These calculated values have been blurred a little, so none is exact

[approximate DFT-HSE06] ferroelectric orthorhombic HfO2, Y dopant on a Hf site neighboring a vacancy on the O sublattice: (1+/0) CTL above the VBM = 3.51 eV